Estimates for ideal, clean interfaces

Formula	Theory	Remark	Result
CuAl(001) [C2/m]/PdSe2(001) [Pbca] junction	ML-r2SCAN+rVV10	this method failed a lab check: work of separation	work of interfacial separation 1.28 J/m^2
Ni3Si(111) [Pm-3m]/BaNbO3(100) [Pm-3m] junction	ML-r2SCAN+rVV10	-	work of interfacial separation 2.18 J/m^2
NaInSe2(10-14) [R-3m]/Mg2GeO4(110) [Fd-3m] junction	ML-r2SCAN+rVV10	-	work of interfacial separation 1.09 J/m^2
CuAu(101) on Mo-ended Mo2B(001) (CuAl2 structure)	ML-r2SCAN+rVV10	this method has passed no lab check, and failed one on pairs that react	work of separation (WoS) 3.83 J/m^2
Zr2Ni(101) [I4/mcm]/BaNb4O6(001) [P4/mmm] junction	ML-r2SCAN+rVV10	-	work of interfacial separation 2.56 J/m^2
P4/mbm YB4(100) on Fm-3m Pd(111)	ML-r2SCAN+rVV10	-	work of interfacial separation 3.58 J/m^2
NbIr(101) [P4/mmm]/Ta2Ni(211) [I4/mcm] junction	ML-r2SCAN+rVV10	-	work of interfacial separation 5.16 J/m^2
P63/mmc MnBi(10-10) on Fm-3m SnF3(100)	ML-r2SCAN+rVV10	this method failed a lab check: work of separation	work of interfacial separation 0.74 J/m^2
Fm-3m PtSn2(110) on P63/mmc Dy(0001)	ML-r2SCAN+rVV10	-	work of interfacial separation 2.61 J/m^2
KYS2(10-14) [R-3m]/InS(010) [Pnnm] junction	ML-r2SCAN+rVV10	-	work of interfacial separation 0.87 J/m^2
Ia-3 Mg3P2(110) on F-43m CdS(110)	ML-r2SCAN+rVV10	-	work of interfacial separation 1.6 J/m^2
K(110) deposited on Ta2O5(100) (B-type pentoxide type)	ML-r2SCAN+rVV10	this method failed a lab check: a work of adhesion's change between two substrates	work of separation (WoS) 0.85 J/m^2
Nb3Ge(100) [Pm-3n]/SrSb2O6(10-12) [P-31m] junction	ML-r2SCAN+rVV10	this method failed a lab check: work of separation	work of interfacial separation 3.58 J/m^2
AgBr(110) [Fm-3m]/Ge(110) [Fd-3m] junction	ML-r2SCAN+rVV10	-	work of interfacial separation 1.05 J/m^2
LaSeF(0001) [P6_3/mmc]/LiO(10-10) [P6_3/mmc] junction	ML-r2SCAN+rVV10	-	work of interfacial separation 1.14 J/m^2
Ni2B(110) [I4/mcm]/K2PdCl4(201) [P4/mmm] junction	ML-r2SCAN+rVV10	this method failed a lab check: work of separation	work of interfacial separation 1.17 J/m^2